Surrogate-model predictions for real and hypothetical materials:

ML-DFT-r2SCAN predicts that AgRuF6 (P312, trigonal) has a (k_t²)_max of 0.45 %.
ML-r2SCAN+rVV10 and r2SCAN predicts that GeSb4S7 (R3m, rhombohedral) has a (k_t²)_max of 7.53 %.
ML-DFT-r2SCAN predicts that CaYGa3OSe6 (P21, monoclinic) has a (k_t²)_max of 0.52 %.
ML-r2SCAN+U and HSE06 gives Pd2MnF6 (R3, rhombohedral) a (k_t²)_max of 0.84 %.
ML-DFT-r2SCAN gives Mn2InAgS4 (I-42m, tetragonal) a (k_t²)_max of 0.89 %.
ML-r2SCAN+rVV10 and r2SCAN gives Cd3AsS4I (P63mc, hexagonal) a (k_t²)_max of 2.79 %.
ML-r2SCAN+U and HSE06 gives CoPO4 (I41md, tetragonal) a (k_t²)_max of 0.92 %.
ML-DFT-r2SCAN predicts that MgZnS2 (P3m1, trigonal) has a (k_t²)_max of 2.39 %.
ML-DFT-r2SCAN gives ZnBeSe2 (I-42d, tetragonal) a (k_t²)_max of 0.08 %.
ML-r2SCAN+U and HSE06 predicts that PbCr4O8 (P1, triclinic) has a (k_t²)_max of 6.14 %.
ML-DFT-r2SCAN predicts that Sc2MoO6 (P321, trigonal) has a (k_t²)_max of 0.19 %.
ML-r2SCAN+rVV10 and r2SCAN gives C2H2BaO4 (P43212, tetragonal) a (k_t²)_max of 0.00 %.